Estimates from a network trained on simulations for materials that may not exist

Calculations on F$\bar{4}$3m GaAs(110) contacted by Pm$\bar{3}$m ThTe(111) with ML-r²SCAN+rVV10 with HSE06 band edges (remark: this method failed a lab check) yield an n-type barrier height of 0.72 eV. With ML-r²SCAN+rVV10 with HSE06 band edges, we obtain for R$\bar{3}$m KErTe$_{2}$(11$\bar{2}$0) contacted by P4$_{2}$/mnm MoO$_{2}$(100), lattice match 4 (remark: this method failed a lab check; 4f levels left out) an n-type barrier height of 1.55 eV. Calculations on I4/mmm Sr$_{2}$TiO$_{4}$(001) contacted by P6$_{3}$/mmc La(0001) with ML-r²SCAN+rVV10 with HSE06 band edges (remark: this method failed a lab check) yield an n-type barrier height of -0.03 eV. With ML-r²SCAN+rVV10 with HSE06 band edges, we obtain for Cmce BaB$_{2}$Se$_{6}$(001) contacted by R$\bar{3}$m PtCoO$_{2}$(0001) (remark: this method failed a lab check) an n-type barrier height of 1.50 eV. With ML-r²SCAN+rVV10 with HSE06 band edges, we obtain for P6$_{3}$mc AlN(11$\bar{2}$0) contacted by P4/nmm TaMoN(001) (remark: this method failed a lab check) an n-type barrier height of 2.54 eV. With ML-r²SCAN+rVV10 with HSE06 band edges, we obtain for Pnma La$_{2}$TiO$_{5}$(001) contacted by Pm$\bar{3}$m AuZn(110) (remark: this method failed a lab check) an n-type barrier height of 1.68 eV. With ML-r²SCAN+rVV10 with HSE06 band edges, we obtain for F$\bar{4}$3m SiGe(110) contacted by Fd$\bar{3}$m Bi$_{2}$Ir$_{2}$O$_{7}$(100), lattice match 2 (remark: this method failed a lab check) an n-type barrier height of 0.76 eV. Calculations on P-6m2 WN(0001) on P4mm PbTiO3(100) with ML-r²SCAN+rVV10 with HSE06 band edges (remark: this method failed a lab check) yield an n-type barrier height of 0.38 eV. Calculations on R-3m SrSn2As2(0001) on F-43m BAs(110) with ML-r²SCAN+rVV10 with HSE06 band edges (remark: this method failed a lab check) yield an n-type barrier height of 1.13 eV. With ML-r²SCAN+rVV10 with HSE06 band edges, we obtain for Fm$\bar{3}$m CdO(100) contacted by P$\bar{6}$m2 MoC(11$\bar{2}$0), lattice match 2 (remark: this method failed a lab check) an n-type barrier height of -1.07 eV. Calculations on F$\bar{4}$3m BeS(110) contacted by C2/m TaSb$_{2}$(10$\bar{1}$) with ML-r²SCAN+rVV10 with HSE06 band edges (remark: this method failed a lab check) yield an n-type barrier height of 1.86 eV. With ML-r²SCAN+rVV10 with HSE06 band edges, we obtain for I4/mmm K$_{2}$MgH$_{4}$(001) contacted by Pnnm Zr$_{2}$Se(110) (remark: this method failed a lab check) an n-type barrier height of 1.14 eV.